Learned estimates of DFT results for known or invented materials:

ML-HSE06 gives the (001) strontium pyroarsenate surface (C2/m) (from the bulk band edges) a valence band maximum below the vacuum level of 8.1 eV.
ML-r²SCAN gives Eu(OH)F (C2/m) a CBM effective mass of 0.5 m0.
ML-r²SCAN predicts that Tl$_3$TeO$_3$F$_3$ (R3m) (remark: without LO-TO splitting) has a top zone-centre optical mode of 742 cm-1.
ML-r2SCAN and r2SCAN+rVV10 predicts that Hf2Se3O (P-3m1) has a low-frequency dielectric constant of 22.
ML-r²SCAN predicts that Ta$_2$NiRhSn$_2$ intermetallic (I$\bar{4}$2d) (remark: without LO-TO splitting) has a top zone-centre optical mode of 246 cm-1.
ML-r²SCAN predicts that a NbN/Si(111) Schottky contact, with Te segregation has an interfacial energy γ of 0.6 J m-2.
ML-r2SCAN+rVV10 gives the (321) face of Li$_2$MgSb (lithium magnesium antimonide) (Pm$\bar{3}$n) a surface energy per unit area of 0.5 J m-2.
ML-r²SCAN predicts that the (110) surface of Li2BeCl4 (I-42d) has a valence band maximum below the vacuum level of 8.1 eV.
ML-r2SCAN+rVV10 predicts that CsPr$_2$Te$_3$ (cesium praseodymium telluride) (P$\bar{3}$m1) has a bulk modulus B of 36 GPa.
ML-r²SCAN gives largely disordered AuRu on amorphous ZrO2 with 7 O/nm² between them (remark: a learned potential made the glass; this method failed a lab check) a metal gate effective work function of 5.9 eV.
ML-r²SCAN gives BiO$_x$N$_y$ glass (N/(N+O) = 0.4) (remark: a learned potential made the glass) a static dielectric constant of 28.
ML-r2SCAN+rVV10 gives a film of Zn(0001) on ZrN(001) (remark: this method failed a lab check) an interfacial work of separation of 1.6 J m-2.
ML-r²SCAN gives La$_2$Te$_4$GaP$_3$ (I2$_1$2$_1$2$_1$) a formation enthalpy of -0.9 eV/atom.
ML-HSE06 predicts that amorphous Al48Si45Ta7 oxynitride with 14% N (remark: a learned potential made the glass) has a predicted energy gap including band tails of 4.5 eV.
ML-r²SCAN predicts that the (110) face of Ti$_6$GaNi intermetallic (Pm$\bar{3}$n) has a WF of 3.4 eV.
ML-r2SCAN+rVV10 gives the (014) AlCl18Cs6Pb5 surface (P-1) a surface energy per unit area of 0.2 J m-2.
ML-r²SCAN gives the (100) face of HfMnO$_4$ (hafnium manganese oxide) (Cmmm) a surface energy per unit area of 1.2 J m-2.
ML-r2SCAN+rVV10 predicts that amorphous B36Se44Te20 (remark: a learned potential made the glass) has a density of 4.1 g/cc.
ML-RPBE gives the (001) surface of CsFe4N6 (C2/m) an adsorption energy of atomic nitrogen at the GGA-RPBE level of 1.6 eV.
ML-r²SCAN predicts that the (211) face of Ta$_2$CoBr$_2$ (tantalum cobalt bromide) (P4/mbm) has a WF of 4.2 eV.
ML-r2SCAN+rVV10 with HSE06 band edges gives single-layer h-BN in contact with V(100) (remark: this method failed a lab check) an n-type barrier height of 2.0 eV.
ML-r²SCAN predicts that the (110) surface of Zn2AcO4 (Fd-3m) has a WF of 5.0 eV.
ML-r2SCAN with HSE06's shift gives amorphous N87P13 oxide (remark: a learned potential made the glass; this method failed a lab check) a predicted optical band gap (Tauc) of 4.4 eV.
ML-r²SCAN predicts that an Ir$_2$Si/BAs(001) Schottky contact has an interfacial energy γ of 1.0 J m-2.